Machine-learning estimates, not calculations

crystal, system, functional, migration barrier [eV]
polar orthorhombic HfO2, "Cr hopping between interstitial positions, q=+1", surrogate r²SCAN, 2.57
θ-Al2O3, "Pd hopping between interstitial positions, q=+1", estimated r²SCAN, 0.36